At the ML-r2SCAN meta-GGA level, a crystalline YZrN$_{2}$/amorphous Al$_{2}$O$_{3}$ stack (remark: a learned potential made the glass; this method failed a lab check) shows a gate electrode EWF of 3.07 eV.
At the ML-r2SCAN meta-GGA level, a CaZr/amorphous Al$_{2}$O$_{3}$ stack, with 7 O/nm² at the interface (remark: a learned potential made the glass; this method failed a lab check) shows a gate electrode EWF of 3.17 eV.
According to ML-r2SCAN meta-GGA, a FeW/amorphous Al$_{2}$O$_{3}$ stack, with 4.5 O/nm² at the interface (remark: a learned potential made the glass; this method failed a lab check) has a gate electrode EWF of 4.66 eV.
At the ML-r2SCAN meta-GGA level, a largely disordered AuCr/amorphous HfSiO$_{4}$ stack, with 7 O/nm² at the interface (remark: a learned potential made the glass; this method failed a lab check) shows a gate electrode EWF of 5.49 eV.
According to ML-r2SCAN meta-GGA, a Ru$_{3}$Pt/amorphous HfO$_{2}$ stack, with 7 O/nm² at the interface (remark: a learned potential made the glass; this method failed a lab check) has a gate electrode EWF of 5.76 eV.
According to ML-r2SCAN meta-GGA, a crystalline Ca$_{3}$Mo/amorphous ZrO$_{2}$ stack, with 7 O/nm² at the interface (remark: a learned potential made the glass; this method failed a lab check) has a gate electrode EWF of 3.49 eV.
According to ML-r2SCAN meta-GGA, a crystalline W$_{3}$Ti/amorphous Al$_{2}$O$_{3}$ stack (remark: a learned potential made the glass; this method failed a lab check) has a gate electrode EWF of 4.20 eV.
At the ML-r2SCAN meta-GGA level, a largely disordered Ti$_{3}$Si/amorphous Al$_{2}$O$_{3}$ stack (remark: a learned potential made the glass; this method failed a lab check) shows a gate electrode EWF of 3.71 eV.